Machine-learning estimates, not calculations

{"formula": "tantalum disilicide (0001) grown on Y6WO12(10-11)", "xc": "ML-predicted r²SCAN+rVV10", "remark": "this method failed a lab check: work of separation", "work of separation [J/m2]": 1.89}
{"formula": "indium monotelluride (110) grown on titanium nitride (100)", "xc": "ML-predicted r²SCAN+rVV10", "work of separation [J/m2]": 0.89}
{"formula": "Ti4O5(001) grown on hexagonal cobalt(0001)", "xc": "ML-predicted r²SCAN+rVV10", "work of separation [J/m2]": 3.16}
{"formula": "strontium(111) on a quartz-type germanium dioxide (0001) substrate", "xc": "ML-predicted r²SCAN+rVV10", "remark": "this method failed a lab check: a work of adhesion's change between two substrates", "work of separation [J/m2]": 1.4}
{"formula": "Pd7Se2(10-1) grown on Ta2Te3(20-1)", "xc": "ML-predicted r²SCAN+rVV10", "work of separation [J/m2]": 1.11}
{"formula": "P42/mnm TaO2(110) on P4132 Ta3Al2C(100)", "xc": "ML-predicted r²SCAN+rVV10", "work of separation [J/m2]": 2.72}
{"formula": "P-3m1 ZrS2(0001) on P-31m InSiTe3(0001)", "xc": "ML-predicted r²SCAN+rVV10", "work of separation [J/m2]": 0.27}
{"formula": "Ta2Ni(211) grown on calcium molybdate (112)", "xc": "ML-predicted r²SCAN+rVV10", "remark": "this method failed a lab check: work of separation", "work of separation [J/m2]": 2.1}
{"formula": "P4132 Ta3Al2C(110) on Fd-3m Gd2Ti2O7(110)", "xc": "ML-predicted r²SCAN+rVV10", "remark": "this method failed a lab check: work of separation", "work of separation [J/m2]": 2.03}
{"formula": "scandium tantalate (110) grown on scandium aluminate (100)", "xc": "ML-predicted r²SCAN+rVV10", "work of separation [J/m2]": 1.91}
{"formula": "zirconium monogermanide (001) grown on thallium(I) oxide (0001)", "xc": "ML-predicted r²SCAN+rVV10", "remark": "this method failed a lab check: work of separation", "work of separation [J/m2]": 0.82}
{"formula": "tantalum hemicarbide (01-11) grown on lanthanum fluorosulfide (001)", "xc": "ML-predicted r²SCAN+rVV10", "remark": "this method failed a lab check: work of separation", "work of separation [J/m2]": 1.42}
{"formula": "Pm-3n Nb3Ge(100) on P63/mmc BN(0001)", "xc": "ML-predicted r²SCAN+rVV10", "remark": "this method failed a lab check: work of separation", "work of separation [J/m2]": 0.51}
{"formula": "F-43m ZnSe(110) on Fm-3m Li3Sb(110)", "xc": "ML-predicted r²SCAN+rVV10", "work of separation [J/m2]": 0.56}
{"formula": "cobalt monogermanide (001) grown on platinum(111)", "xc": "ML-predicted r²SCAN+rVV10", "work of separation [J/m2]": 3.72}
{"formula": "TmTl(111) grown on copper monotelluride (001)", "xc": "ML-predicted r²SCAN+rVV10", "work of separation [J/m2]": 1.54}
{"formula": "Cmcm HfSi2(021) on Cmc21 Bi2GeO5(110)", "xc": "ML-predicted r²SCAN+rVV10", "remark": "this method failed a lab check: work of separation", "work of separation [J/m2]": 1.16}
{"formula": "Cmmm Ta5B6(010) on Fm-3m LaSb(100)", "xc": "ML-predicted r²SCAN+rVV10", "work of separation [J/m2]": 2.45}
{"formula": "platinum manganese (101) grown on rhombohedral molybdenum disulfide (0001)", "xc": "ML-predicted r²SCAN+rVV10", "remark": "this method failed a lab check: work of separation", "work of separation [J/m2]": 0.95}
{"formula": "titanium trialuminide (112) grown on thorium monotelluride (110)", "xc": "ML-predicted r²SCAN+rVV10", "work of separation [J/m2]": 1.98}
{"formula": "ZrRh3(111) grown on VNi3(112)", "xc": "ML-predicted r²SCAN+rVV10", "work of separation [J/m2]": 4.85}
{"formula": "indium(001) grown on molybdenum disilicide (001)", "xc": "ML-predicted r²SCAN+rVV10", "work of separation [J/m2]": 1.51}
{"formula": "P6/mmm BaAg5(10-10) on Pnma Pt2Ge3(100)", "xc": "ML-predicted r²SCAN+rVV10", "work of separation [J/m2]": 1.86}
{"formula": "potassium niobate (010) grown on lanthanum tantalate (100)", "xc": "ML-predicted r²SCAN+rVV10", "work of separation [J/m2]": 1.21}
{"formula": "TbHg(100) grown on lithium phosphide (0001)", "xc": "ML-predicted r²SCAN+rVV10", "remark": "this method failed a lab check: work of separation", "work of separation [J/m2]": 1.31}
{"formula": "PdCoO2(0001) grown on ruthenium(10-11)", "xc": "ML-predicted r²SCAN+rVV10", "work of separation [J/m2]": 5.74}
{"formula": "Co2AlSi2(0001) grown on CaCd2P2(10-11)", "xc": "ML-predicted r²SCAN+rVV10", "remark": "this method failed a lab check: work of separation", "work of separation [J/m2]": 0.99}
{"formula": "nickel antimonide (0001) grown on lanthanum oxysulfide (0001)", "xc": "ML-predicted r²SCAN+rVV10", "remark": "this method failed a lab check: work of separation", "work of separation [J/m2]": 2.21}
{"formula": "silver(110) grown on BaPd(010)", "xc": "ML-predicted r²SCAN+rVV10", "work of separation [J/m2]": 1.26}
{"formula": "Ag2BaSnS4(001) grown on lanthanum oxyorthosilicate (100)", "xc": "ML-predicted r²SCAN+rVV10", "work of separation [J/m2]": 0.7}
{"formula": "Y2BiO2(103) grown on RbLuS2(10-14)", "xc": "ML-predicted r²SCAN+rVV10", "remark": "this method failed a lab check: work of separation", "work of separation [J/m2]": 1.16}
{"formula": "ErMg(111) grown on lanthanum dihydride (111)", "xc": "ML-predicted r²SCAN+rVV10", "work of separation [J/m2]": 1.5}